{"compound": "bcc Ca", "system": "isolated Fe impurity", "method": "ML-r2SCAN", "heat of solution from its element [eV]": 1.30}
{"compound": "Y", "space_group": "I4/mmm", "system": "dilute V solute", "method": "ML-r2SCAN", "heat of solution from its element [eV]": 0.84}